RbNa2As (Fm-3m), (100) surface, from the bulk band edges / ML-r2SCAN+rVV10 / valence band maximum below the vacuum level 1.89 eV
MnAlF5 (Cmcm), (130) slab, from the bulk band edges / ML-hybrid DFT (HSE06) / valence band maximum below the vacuum level 8.18 eV